Estimates for ideal, clean interfaces

[ML-r²SCAN+rVV10] film of Co(0001) on B-terminated ScB₂(0001) (aluminium diboride structure) (remark: this method has passed no lab check, and failed one on pairs that react): interface separation energy = 5.38 J m-2
[ML-r²SCAN+rVV10] P4/mmm FeNi(001) on R-3 Pd20Te7(11-20): work of separation per unit area = 3.04 J m-2
[ML-r²SCAN+rVV10] film of Mg(0001) on TiAl-terminated Ti₃AlC(111) (antiperovskite structure) (remark: this method has passed no lab check, and failed one on pairs that react): interface separation energy = 2.21 J m-2
[ML-r²SCAN+rVV10] film of Sc(0001) on B-terminated AlB₂(0001) (aluminium diboride structure) (remark: this method has passed no lab check, and failed one on pairs that react): interface separation energy = 5.02 J m-2
[ML-r²SCAN+rVV10] LaGaO₃(100) with a perovskite CaSnO₃(100) overlayer: work of separation per unit area = 3.31 J m-2
[ML-r²SCAN+rVV10] ZrRh₃(110) with a Na(110) overlayer: work of separation per unit area = 1.62 J m-2
[ML-r²SCAN+rVV10] KH(100) with a ZrH₂(101) overlayer (remark: this method failed a lab check: work of separation): work of separation per unit area = 0.58 J m-2
[ML-r²SCAN+rVV10] R-3m PtTe(0001) on P21/c Ag2SiS3(10-1) (remark: this method failed a lab check: work of separation): work of separation per unit area = 0.35 J m-2
[ML-r²SCAN+rVV10] FeAs₂(001) with a ZrTe(101̄1) overlayer (remark: this method failed a lab check: work of separation): work of separation per unit area = 2.61 J m-2
[ML-r²SCAN+rVV10] YPO₄(100) with a Ca(111) overlayer (remark: this method failed a lab check: work of separation): work of separation per unit area = 1.12 J m-2
[ML-r²SCAN+rVV10] Sb₂Te₃(0001) with a NiBr₂(0001) overlayer: work of separation per unit area = 0.23 J m-2
[ML-r²SCAN+rVV10] Cmcm NbB(010) on P4/nmm CaHBr(001) (remark: this method failed a lab check: work of separation): work of separation per unit area = 0.43 J m-2
[ML-r²SCAN+rVV10] RuO₂(110) with a DyH₂(111) overlayer: work of separation per unit area = 3.81 J m-2
[ML-r²SCAN+rVV10] AlB2-type YSi₂(112̄0) with a Ti₂InN(0001) overlayer: work of separation per unit area = 3.26 J m-2
[ML-r²SCAN+rVV10] Fm-3m Ir(111) on Immm CsO(011) (remark: this method failed a lab check: work of separation): work of separation per unit area = 0.73 J m-2
[ML-r²SCAN+rVV10] ZnGa₂O₄(100) with a LaSF(001) overlayer: work of separation per unit area = 2.01 J m-2
[ML-r²SCAN+rVV10] BaBr₂(100) with a ZrTe(101̄1) overlayer (remark: this method failed a lab check: work of separation): work of separation per unit area = 0.9 J m-2
[ML-r²SCAN+rVV10] InBi(001) with a Re(101̄0) overlayer: work of separation per unit area = 2.35 J m-2
[ML-r²SCAN+rVV10] YPd₃(111) with a Pt₂Ge(112̄1) overlayer: work of separation per unit area = 3.13 J m-2
[ML-r²SCAN+rVV10] NbAs(101) with a WC(101̄1) overlayer: work of separation per unit area = 3.74 J m-2
[ML-r²SCAN+rVV10] ScAuSn(100) with a ZrN(100) overlayer (remark: this method failed a lab check: work of separation): work of separation per unit area = 1.63 J m-2
[ML-r²SCAN+rVV10] Bi₂Al₄O₉(100) with a TiAl(001) overlayer (remark: this method failed a lab check: work of separation): work of separation per unit area = 3.41 J m-2
[ML-r²SCAN+rVV10] AlB2-type YSi₂(101̄0) with a Co₂FeAl(111) overlayer: work of separation per unit area = 4.08 J m-2
[ML-r²SCAN+rVV10] Ru₅Si₃(010) with a CoSn(101̄0) overlayer: work of separation per unit area = 4.41 J m-2
[ML-r²SCAN+rVV10] MgF₂(110) with a Ni₂B(211) overlayer (remark: this method failed a lab check: work of separation): work of separation per unit area = 0.78 J m-2
[ML-r²SCAN+rVV10] Bi₂O₂S(110) with a hexagonal Co(101̄0) overlayer (remark: this method failed a lab check: work of separation): work of separation per unit area = 1.6 J m-2
[ML-r²SCAN+rVV10] Ti(101̄0) with a WC(101̄0) overlayer: work of separation per unit area = 5.97 J m-2
[ML-r²SCAN+rVV10] CsCuO(100) with a TaO₂(100) overlayer (remark: this method failed a lab check: work of separation): work of separation per unit area = 0.61 J m-2
[ML-r²SCAN+rVV10] film of Pd(001) on B-terminated MgB₂(0001) (aluminium diboride structure) (remark: this method has passed no lab check, and failed one on pairs that react): interface separation energy = 4.42 J m-2
[ML-r²SCAN+rVV10] ThRh₃(110) with a BaMoO₃(100) overlayer: work of separation per unit area = 2.52 J m-2
[ML-r²SCAN+rVV10] Fm-3m TiC(100) on F-43m GaN(110) (remark: this method failed a lab check: work of separation): work of separation per unit area = 2.34 J m-2
[ML-r²SCAN+rVV10] film of Ce(001) on Li₃PO₄(010) (lithiophosphate structure) (remark: this method failed a lab check: a work of adhesion's change between two substrates): interface separation energy = 0.71 J m-2